Estimated by a model fitted to DFT

- P63mc CuI(11-20) on F-43m HoAuSn(110): estimated r2SCAN+rVV10 ideal work of separation (W_sep) 1.02 J m-2
- ε-Cu15Si4(100)/cubic Ca3BiN(100) junction: estimated r2SCAN+rVV10 (remark: this method failed a lab check: work of separation) ideal work of separation (W_sep) 1.71 J m-2
- rutile RuO2(100)/WC-type MoP(10-11) junction: estimated r2SCAN+rVV10 ideal work of separation (W_sep) 2.92 J m-2
- Au(001) on a δ-MoN-type MoN(10−10) substrate: estimated r2SCAN+rVV10 (remark: this method has passed no lab check, and failed one on pairs that react) separation work 1.81 J m-2
- Pm-3m TiIr3(100) on Cmcm ZrSi(010): estimated r2SCAN+rVV10 ideal work of separation (W_sep) 6.54 J m-2
- bcc Nb(110)/cubic Bi4Si3O12(110) junction: estimated r2SCAN+rVV10 (remark: this method failed a lab check: work of separation) ideal work of separation (W_sep) 2.72 J m-2
- C15 ScNi2(110)/orthorhombic Co2Si(100) junction: estimated r2SCAN+rVV10 ideal work of separation (W_sep) 4.95 J m-2
- hexagonal Mo2GaC(0001)/tetragonal Ga2AsP(100) [zincblende (110)] junction: estimated r2SCAN+rVV10 (remark: this method failed a lab check: work of separation) ideal work of separation (W_sep) 3.26 J m-2
- orthorhombic NbB(111)/orthorhombic Ir3Si4(100) junction: estimated r2SCAN+rVV10 ideal work of separation (W_sep) 4.27 J m-2
- rhombohedral CuRhO2(10-14)/orthorhombic PtO2(010) junction: estimated r2SCAN+rVV10 ideal work of separation (W_sep) 3.41 J m-2
- cubic ScAl3(110)/tetragonal V3B2(100) junction: estimated r2SCAN+rVV10 ideal work of separation (W_sep) 3.97 J m-2
- P4/mmm MnPt(101) on P-3m1 SnS2(0001): estimated r2SCAN+rVV10 (remark: this method failed a lab check: work of separation) ideal work of separation (W_sep) 1.44 J m-2